Surrogate-model predictions

P6/mmm ThIr5(10-10) on Pm-3m MgAu(110); estimated r2SCAN+rVV10; ideal work of separation (W_sep) 2.98 J/m^2
Im-3m Ra(110) on top of Cmcm ZrSi2(010); estimated r2SCAN+rVV10; ideal work of separation (W_sep) 1.93 J/m^2
Pm-3m HfIr3(100) on top of P2_1/c XeF4(10-2); estimated r2SCAN+rVV10 (remark: this method failed a lab check: work of separation); ideal work of separation (W_sep) 5.22 J/m^2
P-42_1c Pd4Se(001) on top of Fd-3m ZrW2(110); estimated r2SCAN+rVV10; ideal work of separation (W_sep) 5.4 J/m^2
interface between NiAl(110) and scheelite-structured SrMoO4(112); estimated r2SCAN+rVV10 (remark: this method failed a lab check: a work of adhesion's change between two substrates); separation work 0.76 J/m^2
Pm-3m TiRe(111) on Fm-3m Cu(110); estimated r2SCAN+rVV10; ideal work of separation (W_sep) 4.09 J/m^2
Fm-3m TiC(100) on Pca21 HfO2(100); estimated r2SCAN+rVV10 (remark: this method failed a lab check: work of separation); ideal work of separation (W_sep) 1.98 J/m^2
I4/mcm Hf2Si(101) on top of R-3m KLaO2(10-14); estimated r2SCAN+rVV10 (remark: this method failed a lab check: work of separation); ideal work of separation (W_sep) 1.02 J/m^2
Cmcm TiSi2(001) on top of P4/mbm V3B2(201); estimated r2SCAN+rVV10; ideal work of separation (W_sep) 3.87 J/m^2
Fddd TiGe2(010) on top of Fd-3m C(111); estimated r2SCAN+rVV10 (remark: this method failed a lab check: work of separation); ideal work of separation (W_sep) 4.54 J/m^2
R-3m Ba3Nb2O8(01-12) on Fm-3m LiH(100); estimated r2SCAN+rVV10; ideal work of separation (W_sep) 0.41 J/m^2
C2/c Ba2ZnO3(001) on Fm-3m NdN(100); estimated r2SCAN+rVV10; ideal work of separation (W_sep) 1.04 J/m^2
Fm-3m InTe(110) on top of P2_1/m MoTe2(001); estimated r2SCAN+rVV10; ideal work of separation (W_sep) 0.38 J/m^2
I4/mmm MoSi2(101) on top of R-3m PtCoO2(0001); estimated r2SCAN+rVV10; ideal work of separation (W_sep) 5.9 J/m^2
Fm-3m Ni(111) on P6/mmm TaB2(10-12); estimated r2SCAN+rVV10; ideal work of separation (W_sep) 4.1 J/m^2
interface between Ce(111) and HfO2(−111) (baddeleyite type); estimated r2SCAN+rVV10 (remark: this method failed a lab check: a work of adhesion's change between two substrates); separation work 1.91 J/m^2
interface between Sc(0001) and WC-terminated ζ-Fe2N-structured W2C(110); estimated r2SCAN+rVV10 (remark: this method has passed no lab check, and failed one on pairs that react); separation work 4.36 J/m^2
F-43m ZnS(110) on top of Pnma Sr2Si(010); estimated r2SCAN+rVV10; ideal work of separation (W_sep) 1.23 J/m^2
P2_13 RhSi(110) on top of P2_1/c La2SiO5(010); estimated r2SCAN+rVV10 (remark: this method failed a lab check: work of separation); ideal work of separation (W_sep) 1.01 J/m^2
Fm-3m SnTe(111) on P63/mmc Li3As(0001); estimated r2SCAN+rVV10; ideal work of separation (W_sep) 0.7 J/m^2
interface between V(110) and Mo-terminated CuAl2-structured Mo2B(001); estimated r2SCAN+rVV10 (remark: this method has passed no lab check, and failed one on pairs that react); separation work 5.65 J/m^2
Fd-3m C(100) on Cmc21 Ca3Ti2O7(100); estimated r2SCAN+rVV10; ideal work of separation (W_sep) 2.02 J/m^2
interface between Ni(111) and N-terminated antiperovskite-structured Ti3AlN(111); estimated r2SCAN+rVV10 (remark: this method has passed no lab check, and failed one on pairs that react); separation work 3.83 J/m^2
P4_2/mnm CrO2(110) on top of F-43m InAs(110); estimated r2SCAN+rVV10 (remark: this method failed a lab check: work of separation); ideal work of separation (W_sep) 1.3 J/m^2